Predictions of a model fitted to DFT for known or invented materials

Task: estimate the ML-DFT-PBEsol result for the (0 0 1) facet of NaZr₂N₃ in I4/mmm.
Answer: ionization potential 3.27 eV

Q: What does ML-r2SCAN+rVV10 give for the (0001) surface of Sr3Sb2Te2S4 in R-3m?
A: The ionization potential is 5.73 eV.

Q: What does ML-r2SCAN+rVV10 give for the (112̄0) facet of InSbSeS₂ in R3m?
A: The ionization potential is 5.58 eV.

Q: What does ML-DFT-r2SCAN give for the (3 1 0) facet of PdSn₂Si₂₁O₄₈ in C2?
A: The ionization potential is 7.12 eV.

Task: estimate the ML-DFT-r2SCAN result for the (110) surface of NaNbSiO5 in C2/c.
Answer: ionization potential 6.81 eV

Q: What does ML-DFT-r2SCAN give for the (0 1 0) facet of CsAgZrS₃ in P2₁/m?
A: The ionization potential is 2.38 eV.

Q: What does ML-r2SCAN+U give for the (1 0 1̄) facet of CsV₂O₅ in P2₁/c?
A: The ionization potential is 4.84 eV.

Task: estimate the ML-r2SCAN+D4 result for the (010) surface of In4TeSeS4 in Cc.
Answer: ionization potential 6.01 eV